Note: every value here is a machine-learned estimate of the named method's result; none was calculated or measured. Some random noise has been added.

Going by ML-predicted HSE06, the attachment energy (one extra neutral interstitial joining a neutral cluster, positive if bound) for the Sb3V complex in Si-I after capturing a single nitrogen interstitial should be 1.1 eV.
Turning to diamond cubic silicon (Fd-3m, #227) containing interstitial gold attached to the vacancy-centred Al4V cluster (remark: all defects neutral), the ML-predicted HSE06 stepwise interstitial binding energy amounts to 4.0 eV.
The Eb (neutral defects, positive = bound) for a defect pair of La substituting for Si and interstitial F in zinc-blende SiGe (F-43m, ordered mixed crystal), according to ML-predicted HSE06, is 1.60 eV.
Here the interstitial detachment energy (cost of moving the added interstitial far from the cluster, all species neutral) for boron at an interstitial site trapped by a monovacancy with three Bi substituted in its first shell in Si-I is given by ML-predicted HSE06 as 3.92 eV.
For diamond cubic Si (Fd-3m) containing the Ru_i defect attached to a vacancy decorated with four Zn on adjacent substitutional sites, the capture energy (drop in energy on adding one neutral interstitial to the neutral cluster) expected from ML-predicted HSE06 is 2.9 eV.
We report the ML-predicted HSE06 binding energy (positive if they attract) (between neutral defects) for the (Sr_Ge–F_i) defect complex in zinc-blende SiGe (F-43m, no. 216, chemically ordered alloy) as about 2.43 eV.
Going by ML-predicted HSE06, the binding energy (neutral defects, positive if bound) for a substitutional C dopant paired with interstitial Mo (C_Si–Mo_i) in diamond cubic Si should be -0.4 eV.
For the incremental binding energy (separate cluster and interstitial minus the combined complex, all neutral) for interstitial aluminum added to a complex of one vacancy and four Be on adjoining lattice sites in diamond-cubic germanium (Fd$\bar{3}$m, no. 227), the ML-predicted HSE06 value is 3.0 eV.
Density functional theory with ML-predicted HSE06 puts the binding energy (positive if they attract) (between neutral defects) for interstitial tungsten paired with calcium replacing silicon in zinc-blende Si0.5Ge0.5 (compositionally ordered alloy) at 2.2 eV.
For the Na-Cl pair (Na_i–Cl_Si) in Si, the ML-predicted HSE06 binding energy (positive if they attract) (between neutral defects) is 1.6 eV.
ML-predicted HSE06 binding energy Eb for neutral defects (positive if bound) for Sr on Si's site next to interstitial Li in zinc-blende SiGe (F-43m, an ordered alloy): about 2.0 eV.
The ML-predicted HSE06 number for the total association energy (energy released when the vacancy and all dopants come together, all species neutral) of a dopant-vacancy complex of composition N2Ge2V in diamond cubic Si is 5.7 eV.
Note that the ML-predicted HSE06 interstitial binding energy (relative to the existing neutral cluster and a distant neutral interstitial, positive if bound) for gold at an interstitial site bound to the vacancy-dopant cluster N3V in diamond-cubic Ge (Fd-3m) is 3.0 eV.
The ML-predicted HSE06 number for the binding energy (positive if they attract) (between neutral defects) of the (Ti_Ge + Li_i) complex in diamond-cubic germanium is about 0.9 eV.
